Approximate values: calculated results with some random noise added.

The pairing energy (> 0 is attractive) for B<sub>Si</sub><sup>•</sup> + V<sub>N</sub><sup>•</sup> ⇌ (B<sub>Si</sub>–V<sub>N</sub>)<sup>••</sup> obtained with approximate PBE0 for the (V<sub>N</sub> + B<sub>Si</sub>) complex in sinoite (Si<sub>2</sub>N<sub>2</sub>O) (remark: B_Si–v_N(+2) can rearrange into a lower defect; B_Si–v_N can rearrange into a lower defect; v_N can rearrange into a lower defect) is about 3.64 eV.
The approximate DFT-HSE06 prediction for the energy of the highest saddle point for an impurity jump of F migration by the vacancy mechanism in ZnO (P63mc, wurtzite, on O's site, paired with a vacancy of O, charge +3) (remark: The guest and the vacancy have formal charges of one sign, so they may repel, and be kept together only by the definition; The lowest form's or the saddle's largest moves, in the smaller cell and then in HSE06, add up to over 0.8 Å, so HSE06's value is less sure) is about 0.97 eV.
Based on approximate r²SCAN with HSE06 band edges, the barrier height Φ<sub>Bp</sub> for ScCu on zinc oxide (000-1) (remark: this method failed its lab check) is estimated at about 3.03 eV.
Method: approximate DFT-r2SCAN; property: migration energy barrier E<sub>m</sub> parallel to the (0 0 1) plane; structure: interstitial Au (Au<sub>i</sub>) diffusion in bulk 2H-WSe<sub>2</sub> (P6<sub>3</sub>/mmc, No. 194, q=+1) (remark: r2SCAN's barrier changed by -0.12 eV from the smaller supercell to the larger, so it may not be converged in the cell's size); value: about 0.58 eV.
